ZnGe3PdO8 (P21, monoclinic)
functional: ML-r2SCAN+rVV10
modulus of rigidity: 33 GPa

Cr2SmB6 (Immm, orthorhombic), (031) face
functional: an ML model of the study of adsorption in HSE06+D4 (starting from r2SCAN's structures)
adsorption energy of hydrogen from HSE06 with the D4 dispersion correction: -1.1 eV

Zr4NbN5 (I4/mmm), neutral N vacancy, N-rich
functional: ML-r²SCAN
defect formation enthalpy ΔH_f: 1.9 eV

Pm-3m BaZrO3(100) on top of P-3m1 SrZn2P2(10-11)
functional: ML-r2SCAN+rVV10 with HSE06 band edges
VBO (film − the substrate): -3.3 eV

copper(II) tungstate (CuWO4) (F-43m, cubic)
functional: ML-r²SCAN
estimated band gap: 1.7 eV

Ru3Y3As2Ge (P-62m, hexagonal)
functional: ML-r²SCAN
modulus of rigidity: 80 GPa

Al0.4375In0.5625P–AlAs0.5P0.1875Sb0.3125 heterointerface grown on GaAs(001)
functional: ML-HSE06 + spin-orbit coupling
remark: this method failed a lab check
VBO (first layer − the second layer): -0.7 eV

In0.1875Al0.125Ga0.6875As0.875Sb0.125–Ga0.875Al0.125As heterointerface grown on GaAs(110)
functional: ML-HSE06 + spin-orbit coupling
remark: this method failed a lab check
VBO (first layer − the second layer): 0.3 eV

ZrN2 (P6/mmm, hexagonal), (0001) face
functional: ML-GGA-PBEsol
work function φ: 5.7 eV

P63/mmc Ti2AlN(0001) on top of C2/m Al2O3(100)
functional: ML-r2SCAN+rVV10 with HSE06 band edges
remark: this method failed a lab check
E_c − E_F at the interface: 1.6 eV

Im-3m Ta(111) on Pm-3m PbTiO3(100)
functional: ML-r2SCAN+rVV10 with HSE06 band edges
remark: this method failed a lab check
E_c − E_F at the interface: 0.2 eV

Ba4YCa4 (I4/mmm), (110) surface
functional: ML-r²SCAN
work function φ: 2.5 eV

In7GaLa8O24 (R-3, rhombohedral)
functional: ML-HSE
remark: without LO-TO splitting
ω_max(Γ): 661 1/cm

Ba2Li2SbAs (P-6m2, hexagonal), (10-10) face, from the bulk band edges
functional: ML-HSE
VBM depth below vacuum: 3.0 eV

Ta6IrAu (Pm-3), (110) surface
functional: ML-GGA-PBEsol
work function φ: 4.2 eV

MoCoSe4 (P-3m1, trigonal), (10-12) face
functional: ML-r2SCAN+rVV10
surface energy σ: 0.5 J/m²

ZnAg3Pt3 (P-6m2, hexagonal)
functional: ML-r²SCAN
estimated band gap: 0.0 eV

K2Rh2NpS6 (C2/m)
functional: ML-r²SCAN
electron effective mass m*: 1.8 m_e

CoIn (P6/mmm), (20-21) surface
functional: ML-r²SCAN
work function φ: 4.3 eV

Ag4ScY3Ca4Se4S8 (Cmcm, orthorhombic)
functional: ML-r²SCAN
remark: without LO-TO splitting
ω_max(Γ): 326 1/cm

IrCrMgS4 (Imma, orthorhombic), at 300 K
functional: ML-r2SCAN+rVV10
κ_lat without phonon-isotope scattering: 20 W/mK

GaSb0.3125As0.6875–AlSb0.3125As0.6875 heterointerface grown on In0.0625Al0.9375As(001)
functional: ML-HSE06 + spin-orbit coupling
remark: this method failed a lab check
CBO (second layer − the first layer): 0.1 eV

Ge0.71875Si0.28125–Sn0.09375Ge0.90625 heterointerface grown on Si(001)
functional: ML-HSE06 + spin-orbit coupling
remark: this method failed a lab check
CBO (second layer − the first layer): 0.0 eV

Bi8Ag7Na7 (Cmc21, orthorhombic)
functional: ML-r²SCAN
modulus of rigidity: 14 GPa